Ga₃In₂Sb₅S₂₀ (space group P2/m) by ML-hybrid DFT (HSE06) → estimated E_gap 1.82 eV
glassy Ti₀.₅₆La₀.₄₄O₁.₇₈ by ML-r²SCAN+rVV10 (remark: a learned potential made the glass) → ρ 5.14 g/cm^3
glassy Ge₀.₂₄Si₀.₀₆S₀.₇ by ML-r²SCAN with HSE06's shift (remark: a learned potential made the glass; this method failed a lab check) → estimated Eg (Tauc) 2.39 eV
glassy Si₀.₆Al₀.₁₉La₀.₁₅Ge₀.₀₆O₁.₈₃ by ML-r²SCAN+rVV10 (remark: a learned potential made the glass) → E 72 GPa
glassy SiZrSrOxNy (Si:Zr:Sr = 61:21:18, O:N = 52:48) by ML-r²SCAN with HSE06's shift (remark: a learned potential made the glass; this method failed a lab check) → estimated Eg (Tauc) 3.79 eV
glassy La₀.₄₂B₀.₃Na₀.₂₈O₁.₂₂ by ML-DFT (r2SCAN) (remark: a learned potential made the glass) → zero-frequency dielectric constant 14.9
Nb₃TaGa₂O₁₂ (space group Cmm2), temperature: 300 K by ML-DFT (r2SCAN) → kL (no isotope scattering) 5.3 W/(m·K)
SbPt on amorphous ZrO2 by ML-DFT (r2SCAN) (remark: a learned potential made the glass) → ideal work of separation with unrelaxed surfaces 0.23 J/m2
FeBaIO₆ (space group P312) by ML-DFT (r2SCAN) → electron effective mass m* 2.73 m₀
MgGe₇Se₈ (space group R3m), point defect Geᵢ by ML-hybrid DFT (HSE06) (remark: further charges may be stable) → acceptor ionization energy (1−/0) 0.62 eV
CaBa₂Te₃ (space group Immm) by ML-r²SCAN and r²SCAN+rVV10 → static dielectric constant ε0 11.9
KₓAg₁₋ₓNbO₃ (x = 0.5)/BaₓSr₁₋ₓHfO₃ (x = 0.5) heterojunction on a (001) KNb₀.₂₅Sb₀.₇₅O₃ substrate by an ML model of a dielectric-dependent hybrid + SOC (remark: this method failed a lab check) → conduction band offset Ec(Ba₀.₅Sr₀.₅HfO₃) − Ec(K₀.₅Ag₀.₅NbO₃) 2.60 eV
P42/mnm RuO2(110) on Pbcn MgTe2O5(010), fit 2 by ML-r²SCAN+rVV10 (remark: this method failed a lab check) → separation work 1.09 J/m2
YLa₃N₄ (110) surface (space group I-43m), from the bulk band edges by ML-hybrid DFT (HSE06) → ionization potential (IP) 2.86 eV
MnS(100) (Fm-3m) on top of SiO₂(10-10) (P3₂21) by ML-r²SCAN+rVV10 with HSE06 band edges → valence band offset Ev(MnS) − Ev(SiO₂) 3.12 eV
Nb₃Sn–Si(111) interface by ML-DFT (r2SCAN) → interface energy 0.12 J/m2
InₓGa₁₋ₓAs (x = 0.125)/GaAs₁₋ₓPₓ (x = 0.625) heterojunction on a (001) GaP₀.₉₃₇₅Sb₀.₀₆₂₅ substrate by ML-HSE06 + SOC (remark: this method failed a lab check) → valence band offset Ev(In₀.₁₂₅Ga₀.₈₇₅As) − Ev(GaAs₀.₃₇₅P₀.₆₂₅) 0.48 eV
perovskite InBiO₃ (space group Pna2₁) by ML-r²SCANh (remark: without LO-TO splitting) → highest optical phonon frequency at Γ 618 cm⁻¹
Mg2Si2As3P (space group Pmmm) by ML-DFT (r2SCAN) (remark: without LO-TO splitting) → highest optical phonon frequency at Γ 457 cm⁻¹
Ta2Tl2Te16Ir8S (space group C2/m) by ML-DFT (r2SCAN) → elastic shear modulus 27.0 GPa
Rh₃OsY₂ (02-21) surface (space group R-3m) by ML-DFT (r2SCAN) → work function φ 3.72 eV
Zn₃Ni₂P (100) surface (space group Fd-3m) by an ML model of the study of adsorption in HSE06 (starting from r²SCAN's structures) → E_ads(H) from HSE06 -0.47 eV
MgZrAgF7 (space group I4), F vacancy by ML-DD-RSH-CAM (remark: further charges may be stable) → (0/1+) charge transition level above the VBM 6.19 eV
Ag₈TiHf₇O₂₄ (space group C2/m) by ML-DFT (r2SCAN) → elastic shear modulus 74 GPa